A fitted model's guesses for known or invented materials (not simulated directly)

Formula  Space group  System  Functional  Remark  Result
Ba9SnGe2Pt36  P4/mmm  -  ML-DFT-r2SCAN  -  estimated band gap 0.00 eV
Ca2CuZn2P3  P6_3/mmc  -  ML-DFT-r2SCAN  -  optical dielectric constant calculated with r2SCAN 10.1
ordered Cs0.5K0.5MgBi  P4mm  Fe(K)  ML-DFT-HSE06  further charges may be stable  (1-/0) acceptor level above the valence band 1.16 eV
Sr5As2Pd2S2O6  Fdd2  -  ML-r2SCAN+rVV10  -  G 33.0 GPa
Zn(0001) on BeAl2O4(100) (olivine structure)  -  -  ML-r2SCAN+rVV10  this method failed a lab check  work of interfacial separation per unit area 1.24 J/m²
NaTa0.75Sb0.25O3/La0.5Bi0.5Lu0.5Y0.5O3 heterojunction, coherently strained to (001)-oriented KTa0.75Sb0.25O3  -  -  an ML model of a dielectric-dependent hybrid + SOC  this method failed a lab check  valence band offset Ev(first layer) − Ev(second layer) -1.26 eV
Nb3Os4Sb  P4/mmm  -  ML-r2SCAN+rVV10  -  enthalpy of formation -0.09 eV/atom
Ho3TaB7  Cmcm  (100) surface  ML-DFT-r2SCAN  -  vacuum work function 3.74 eV
TlNi2AgPd2F12  P63  -  ML-DFT-HSE06  -  estimated band gap 2.38 eV
ZrTi2O6  Pna2_1  for T = 300 K  ML-DFT-r2SCAN  -  phonon thermal conductivity of the isotopically pure crystal 3.4 W m-1 K-1
Zr7TaC8  Fm-3m  -  ML-DFT-r2SCAN  -  orientation-averaged linear expansion coefficient α(300 K) 5.8 ppm/K
KLi2Bi3Se6  C2/m  -  ML-r2SCAN+rVV10  -  estimated band gap 1.52 eV
Na2Hf3O7  P2_1/m  -  ML-DFT-r2SCAN  -  ε∞ 3.54
RbH2TaO4  Fdd2  -  ML-DFT-r2SCAN  without LO-TO splitting  highest phonon wavenumber at q = 0 (without LO–TO splitting) 3030 cm^-1
amorphous antimony-tellurium-sulfur (41 at.% Sb, 13 at.% Te and 46 at.% S)  -  -  ML-r2SCAN+rVV10  a learned potential made the glass  per-atom formation energy -0.16 eV/atom
diindium trioxide  Ia-3  Mg(In)  ML-PBE0  further charges may be stable  (1-/0) acceptor level above the valence band 1.16 eV
Mn2GaSi (2 0 -1) surface  C2/m  -  ML-DFT-r2SCAN  -  vacuum work function 4.42 eV
Nb2AlC on top of Ge (100)  -  -  ML-DFT-r2SCAN  -  interfacial energy per unit area (γ_int) 0.61 J/m²
MnSc3Se6  R3  V(Se)^{0}, Se-rich  ML-DFT-r2SCAN  -  ΔEf 1.31 eV
hafnium lead carbide MAX phase  -  -  ML-DFT-r2SCAN  -  ωp 5.36 eV
C21H17BrFN3O2  P1  -  ML-r2SCAN+rVV10  -  effective mass of electrons 8.0 m_e
YTaO4  C2/c  Y migration by the vacancy mechanism, charge: 3, path: the easiest  ML-r2SCAN on a learned potential's paths  -  migration barrier 3.03 eV
LaCo3Cr4O12 (1 0 0) surface  Im-3  -  ML-DFT-r2SCAN  -  valence band maximum below the vacuum level 4.39 eV
Ti2N on top of Si (110), with In segregation  -  -  ML-DFT-r2SCAN  -  interfacial energy per unit area (γ_int) 1.06 J/m²